Estimates, from a fitted model

Columns: ML-estimated formation energy [eV per atom]; ML-estimated highest phonon frequency [meV]; ML-estimated atomic volume Ω [Å³/atom]
NaEuF4 = -3.81, 52.1, 13.49
InSbS4 = -0.40, 47.5, 23.7
ruthenium tetroxide = -0.64, 123, 15.60
V0.3Mo0.7O2 = -2.18, 92.0, 10.63
Tl2Se2F3 = -1.34, 48.3, 21.9
Cs(AgTe)2 = -0.53, 18.5, 31.6
Ca7CuPt2S12 = -1.59, 48.4, 21.4
Ir2In3 = -0.25, 24.6, 18.95
CsKReBO6 = -2.13, 165, 16.03
CeMn2 = -0.13, 32.9, 18.20
VGe = -0.34, 41.7, 14.52
SrAlGaO4 = -3.04, 108, 14.19
Re2PdPb2O11 = -1.42, 119, 14.92
NiOsO3 = -1.13, 80.9, 10.00
LuW2 = -0.02, 32.8, 19.24
YbAsSe4 = -0.81, 34.3, 26.0